Predictions of a model fitted to DFT

Task: estimate the ML-DFT-r2SCAN result for Ra2TaF8 in P-4m2, No. 115.
Answer: formation energy -3.8 eV per atom

Q: What does ML-r2SCAN+rVV10 with HSE06 band edges give for monolayer PtTe2/NbN(100) (remark: this method failed a lab check)?
A: The electron barrier is 0.6 eV.

Q: What does ML-r2SCAN+rVV10 give for cadmium aluminum oxide in Fd-3m, No. 227?
A: The electron effective mass is 0.4 electron masses.

Q: What does ML-r2SCAN+rVV10 with HSE06 band edges give for a cubic ZrRu(100) contact on hexagonal BaAgP(10-10) (remark: this method failed a lab check)?
A: The electron barrier is 0.6 eV.

Task: estimate the ML-r2SCANh result for Ca3Si4 in P2/m, No. 10.
Answer: formation energy -0.5 eV per atom

Q: What does ML-DFT-r2SCAN give for iodine in hexagonal close-packed cobalt at 500 K?
A: The free energy of segregation to grain boundaries is -1.2 eV.

Q: What does ML-r2SCAN+rVV10 give for hexagonal Cd(0001) deposited on tetragonal Ti5Se4(110) (remark: this method failed a lab check)?
A: The work of separation is 0.8 J/m².

Task: estimate the ML-r2SCAN with HSE06 band edges result for MgY on InGaP2(001) (remark: this method failed a lab check).
Answer: electron barrier 0.5 eV

Q: What does ML-r2SCAN with HSE06 band edges give for Co_Zn in ZnGa2GeAs4 in I-42m, No. 121 (in the growth that favours it most) (remark: further charges may be stable)?
A: The formation energy with Fermi level in mid gap is 0.8 eV.

Q: What does ML-r2SCAN with HSE06 band edges give for ZrGe2 on Ge(110) (remark: this method failed a lab check)?
A: The electron barrier is 0.6 eV.

Q: What does ML-DFT-r2SCAN give for Al7Ge in P-6m2?
A: The shear modulus is 23 GPa.

Q: What does an ML model of a dielectric-dependent hybrid with spin–orbit coupling give for the interface of PbHf0.5Ti0.5O3 with BaHf0.5Sn0.5O3 on a (001) PbZr0.5Sn0.5O3 substrate (remark: this method failed a lab check)?
A: The hole barrier from the first layer into the second is 1.3 eV.